{"compound": "SbAs7Ir4O24", "space_group": "Cm", "method": "ML-DFT-r2SCAN", "shear modulus G [GPa]": 46.9}